ML-r²SCAN+rVV10 predicts that Ba3GdInO6 [R-3c] has an incompressibility of 102 GPa.
ML-DFT-r2SCAN gives a dilute Nb impurity in bcc molybdenum an impurity solution energy relative to its pure element of -0.48 eV.
ML-r²SCAN, quasi-harmonic to first order gives Al$_{21}$O$_{24}$N$_5$ [P312] a direction-averaged linear expansion coefficient α$_L$(300 K) computed with the r2SCAN functional of 4.5 ×10⁻⁶ K⁻¹.
ML-HSE06 + SOC predicts that the Al$_{0.5}$Ga$_{0.5}$As$_{0.75}$Sb$_{0.25}$–Al$_{0.5}$Ga$_{0.5}$Sb heterointerface, coherently strained to (110)-oriented InAs (remark: this method failed a lab check) has a valence band offset (first layer relative to the second layer) of -0.27 eV.